Calculated results with some random noise added

formula & symmetry & case & method & remark & result \\
\hline
theta-Al2O3 & - & Hf on Al's site next to Hf on Al's site & approximate HSE06 & - & E(+1/0) − E_VBM 5.16 eV \\
4H-SiC & - & defect pair of a boron-for-silicon substitution and a vanadium-for-silicon substitution & approximate HSE06 hybrid DFT & - & transition level below conduction band (0/-1) 1.2 eV \\
tetragonal SrTiO3 & - & first-neighbour pair formed by a vacancy on the Ti sublattice and a single O vacancy & approximate HSE06 & sensitive to the host's soft mode; the perfect host can distort, which the reference lacks; the host may rearrange around v_O–v_Ti(+2); a lower state of v_O–v_Ti(+2) may be missing; the host may rearrange around v_O–v_Ti(+1) & ε(+2/+1) referenced to the valence band edge 0.53 eV \\
monoclinic ZrO2 & P21/c & niobium substituting for zirconium beside calcium on the zirconium site & approximate HSE06 & - & transition level for -2/-3 relative to the VBM 4.95 eV \\
hexagonal La2O3 & - & Zr atom occupying a La site paired with an O interstitial & approximate HSE06 & - & reaction energy gain for Zr_La(+1) + O_i(+1) → Zr_La–O_i(+2) 0.64 eV \\
wurtzite ZnO & - & interstitial K, q = +1 & approximate HSE06 & - & migration barrier (within the (0 0 1) plane) 0.83 eV \\
Hf0.5Zr0.5O2 in hafnia's polar orthorhombic form, with Hf and Zr in alternate (001) planes & - & extra H atom between lattice sites paired with substitutional F on the O site at nearest-neighbour distance & approximate HSE06 & - & binding energy (positive if they attract) (Fermi level at the host's own trapped hole's level) -0.35 eV \\
alpha-GaN & - & In_Ga-Sn_Ga pair & approximate HSE06 & - & binding energy for E_F pinned at the valence band's top -0.33 eV \\